These calculated values have been blurred a little, so none is exact

m-zirconium(IV) oxide, gallium dopant on a zirconium site (Ga_{Zr}) | approximate HSE06 | E_CBM - E(0/−1): 4.64 eV